Properties predicted by machine learning for possibly hypothetical materials

crystal, symmetry, case, method, remark, result
MnGaScO4, Imma, at 300 K, ML-r²SCAN+U, -, isochoric heat capacity per unit volume 2.82 MJ/(m³ K)
Pm-3m YB6(110) on Aea2 Si2CN4(100), -, -, ML-r²SCAN+rVV10, -, shortest interatomic distance across the interface 1.54 Å
Tl2Ge(SeO3)2, R-3m, -, ML-r2SCAN, -, hole eff. mass (ab plane) 2.24 m0
BiLaRb₂Se₄, P2/m, -, ML-r²SCAN and r²SCAN+rVV10, -, lattice contribution to the static dielectric constant 15.4
Rb2VCl4, I4/mmm, -, ML-r²SCAN+U+rVV10, -, MFA critical temperature Tc 215 K
InScRb₂O₄, P3̄m1, -, ML-r²SCAN shifted to the HSE06 gap, -, lowest photon energy with direct absorption coefficient α_dir ≥ 10 μm⁻¹ 5.11 eV
Fe₃Sb₇O₁₃F, R3c, -, ML-r²SCAN+U, -, elastic tensor component C44 22.0 GPa
BiCdO₂Cl, Cmcm, -, ML-r2SCAN, -, F_vib(1000 K) -357 meV per atom
ordered Al₀.₇₅Ga₀.₂₅Sb₀.₅P₀.₅, P4̄m2, -, ML-GW (G0W0 from r²SCAN), -, predicted Eg^dir 1.47 eV
SrMg4Au5, Pmn21, -, ML-r2SCAN, -, elastic tensor component C66 31.6 GPa
Nb₄In₅Ti, P4/mmm, -, ML-r2SCAN, -, position of the reflectivity dip 481 nm
Ca₂CN₂Cl₂, C2/m, at 300 K, ML-r2SCAN, -, lattice thermal conductivity κL for 100 nm grains 4.32 W/(m K)
Al₈Co₂Eu, Pbam, -, ML-r2SCAN, -, universal elastic anisotropy index 0.109
Ni6RuIr, Cmmm, -, ML-r2SCAN, -, predicted Eg^SOC 0.00 eV
melt-quenched amorphous Si₀.₅₇Zr₀.₃₅Ti₀.₀₈O₂, -, -, ML-r²SCAN with HSE06's shift, a learned potential made the glass; this method failed a lab check, refractive index at a wavelength of 633 nm 1.751
Ta2MoPd, P4/mmm, -, ML-r2SCAN, -, "ε″ (interband, 0.75 eV) 34.9"